Estimates from a network trained on simulations for materials that may not exist (not calculations).

At the ML-r2SCAN with HSE06 band edges level, the point defect V_Sb in SnAl₂ZnSb₄ (I4̄) (in the growth that favours it most) (remark: further charges may be stable) shows a defect formation energy E^f for a mid-gap Fermi level of 2.24 eV.
At the ML-r2SCAN+rVV10 level, P63/m Nb3Se4(11-20) on Fm-3m MgS(100) (remark: this method failed a lab check) shows a work of separation of 0.40 J m-2.
At the ML-r2SCAN+rVV10 level, the (001) facet of VMn₂S₃ (Immm) (from the bulk band edges) shows an ionization potential of 4.93 eV.
According to ML-r2SCAN+rVV10, MoS₂(0001) [P6₃/mmc] covered by RuSb₂(010) [Pnnm] (remark: this method failed a lab check) has a work of separation of 0.29 J m-2.
At the ML-r²SCAN level, ScCuTe2 (P3m1) shows a modulus of elasticity in shear of 26.8 GPa.
According to ML-r²SCAN, the (101̄4) facet of Al₂SrSb₂O₇ (R32) has an ionization potential of 5.78 eV.
According to an ML model of a dielectric-dependent hybrid + SOC, the interface of Ca₀.₅Pb₀.₅HfO₃ with Y₀.₅Bi₀.₅ScO₃, pseudomorphic on K₀.₅Ag₀.₅TaO₃(001) (remark: this method failed a lab check) has a ΔEc (Y₀.₅Bi₀.₅ScO₃ relative to Ca₀.₅Pb₀.₅HfO₃) of -0.24 eV.
At the ML-r2SCAN, quasi-harmonic to first order level, GaRh₄Ni₂Mo₂ (I4/mmm) shows a direction-averaged linear expansion coefficient αL(300 K) computed with the r2SCAN functional of 9.0 10⁻⁶/K.
At the ML-r²SCAN level, the (001) surface of Na3BO3 (C2/c) (from the bulk band edges) shows an ionization potential of 3.34 eV.
According to ML-r²SCAN, the (114) surface of Sr4Pd5ZnP6 (Immm) has a work function Φ of 3.65 eV.
According to ML-r²SCAN, La dissolved in Ru at 800 K has a grain-boundary segregation free energy ΔG_seg of -1.59 eV.
According to ML-r²SCAN, CrMn₂Na₃S₆ (C2/m) has a predicted band gap of 0.00 eV.
At the ML-HSE level, the (310) facet of Mn₂GeN₄O₁₄ (C2/c) (from the bulk band edges) shows an ionization potential of 8.16 eV.
According to ML-r2SCAN+rVV10, monolayer WSi2N4 on TiC(100) has an unrelaxed work of adhesion of 0.40 J m-2.
According to ML-r²SCAN, TbCd3 (Cmcm) has a compression modulus of 64 GPa.
At the ML-r²SCAN level, the (0001) facet of Ni₄Al₁₈LaCa (R3) shows a CO adsorption energy (r2SCAN) of -1.21 eV.
At the ML-r2SCAN+rVV10 level, a-Si₂₄.₆Al₅.₆B₄.₉O₆₄.₉ (remark: a learned potential made the glass) shows a dens. of 2.22 g cm⁻³.
At the ML-HSE06 on a learned potential's paths level, Se diffusion via vacancies in IrIn₆Se₁₂ (R3̄) (ion charge: -2, path: the easiest) shows a migration energy of 0.94 eV.
At the ML-DD-RSH-CAM with spin-orbit coupling level, Ag2Cr3TaS8 (Pmna) shows a predicted band gap of 1.09 eV.
At the ML-r²SCAN level, an isolated Cr solute atom in Hf (P6₃/mmc) shows a ΔH_sol (elemental solute reference) of 0.82 eV.
According to ML-r²SCAN, Cd₂Zn₅Al₂Se₁₀ (P6₃/mmc) (remark: without LO-TO splitting) has an ω_max(Γ) of 425 cm⁻¹.
According to ML-r²SCAN, Mo₃AlN₅ (P4/nmm) has a predicted band gap of 0.00 eV.
At the ML-r²SCAN level, the (011̄2) facet of Au₉Al₁₄HfY₇ (R3̄m) shows a surface energy per unit area of 1.42 J m-2.
At the ML-r²SCAN level, Ni₁₅Cr₄Mn₄Sb₃ (R3̄m) shows a compression modulus of 156 GPa.
At the ML-r²SCAN level, Li2PbHgF8 (C2/m) shows an electron band mass of 0.80 m_0.
According to ML-r2SCAN+rVV10, a-Ti₂₂Zr₁₁.₃O₆₆.₇ (remark: a learned potential made the glass) has a Young's modulus of 130 GPa.
At the ML-r2SCAN+rVV10 level, Zn(0001)/anatase-structured TiO₂(101) (remark: this method failed a lab check) shows a work of separation of 0.54 J m-2.
At the ML-r²SCAN level, Si₃BP₅ (P2₁) shows an optical dielectric constant calculated with r2SCAN of 11.4.
According to ML-r²SCAN, GaMgBa₃Si₂ (Imm2) has a formation energy from the elements of -0.45 eV/atom.
At the ML-r2SCAN+rVV10 with HSE06 band edges level, TiAl(101)/YF₃(001) shows an electron barrier height of 3.34 eV.
At the ML-r2SCAN+rVV10 level, K2SrCaBi2 (P-4m2) shows a formation energy from the elements of -0.87 eV/atom.
According to ML-r²SCAN, La3NbGa8 (P321) has a modulus of elasticity in shear of 50 GPa.